| formula | space group | case | method | remark | result |
|---|---|---|---|---|---|
| PtTi gate electrode on a-HfO₂, with 7 interfacial O atoms per nm² | - | - | ML-r2SCAN meta-GGA | a learned potential made the glass | unrelaxed W_sep 4.07 J/m² |
| CaPt₂In₂ | P4/nmm | - | ML-r2SCAN meta-GGA | - | unscreened plasma frequency 4.66 eV |
| BaF₂ | Pnma | In on the Ba site, in the growth environment that most promotes this defect | ML-r2SCAN with HSE06 band edges | further charges may be stable | formation energy with the Fermi level at midgap 0.71 eV |
| Ba₀.₅Pb₀.₅SnO₃–LaAl₀.₂₅Sc₀.₇₅O₃ heterointerface (substrate: AgTa₀.₂₅Nb₀.₇₅O₃(001)) | - | - | an ML model of a dielectric-dependent hybrid + SOC | this method failed a lab check | conduction band offset (LaAl₀.₂₅Sc₀.₇₅O₃ relative to Ba₀.₅Pb₀.₅SnO₃) 3.03 eV |
| Sn(100)/single-layer PtS₂ contact | - | - | ML-r2SCAN+rVV10 with HSE06 band edges | this method failed a lab check | electron injection barrier 0.75 eV |
| LaGd₃V₄O₁₆(010) surface | C222 | from the bulk band edges | ML-r2SCAN meta-GGA | - | VBM depth below vacuum 7.93 eV |
| LaY2AlO6 | Cmc21 | - | ML-HSE06 hybrid DFT | - | electronic dielectric constant 3.57 |
| Mg₇MnB₄As₄N₁₆ | P2 | - | ML-HSE06 with spin-orbit coupling where it matters, averaged at 300 K, over all directions | - | avg. m_h* at the HSE06 level 6.1 m₀ |
| Cs₃RbCu₂As₂ | Pm | - | ML-HSE06 hybrid DFT | - | predicted band gap E_g 1.57 eV |
| Mn2TeS | P21/m | - | ML-HSE06, on the structure from r2SCAN+rVV10 | - | ion-clamped dielectric constant from the HSE06 hybrid functional 7.67 |
| CdZnAl2GeTe3 | Pc | - | ML-HSE06 hybrid DFT | - | predicted band gap E_g 1.92 eV |
| Mg₂CdZn₂Se₅ | R32 | Se monovacancy | an ML model of the study of a defect (r2SCAN, against HSE06's band edges) | further charges may be stable | ΔE_f of the defect at midgap under optimal growth conditions for its formation 1.67 eV |